Surrogate-model predictions

| Formula | Method | Ideal work of separation [J m⁻²] |
|---|---|---|
| cubic Au (111) with a tetragonal TiGa3 (101) overlayer | surrogate r2SCAN+rVV10 | 2.69 |
| orthorhombic FeP2 (010) with a cubic Sr3BiN (110) overlayer | surrogate r2SCAN+rVV10 | 0.95 |
| cubic ThN (111) with a cubic Ti2C (111) overlayer | surrogate r2SCAN+rVV10 | 3.94 |
| tetragonal TiH2 (101) with a tetragonal Zr2Ni (101) overlayer | surrogate r2SCAN+rVV10 | 2.41 |